Surrogate-model predictions

* wurtzite AlN (P63mc), N vacancy beside Fe substituting for Al: estimated HSE06 binding energy (positive if they attract) (Fe_Al(-1) + v_N(0) → Fe_Al–v_N(-1)) 1.79 eV
* monoclinic HfO2 (P21/c), vacancy of O next to interstitial N: estimated HSE06 pair binding energy (v_O(0) + N_i(-3) → v_O–N_i(-3)) 1.01 eV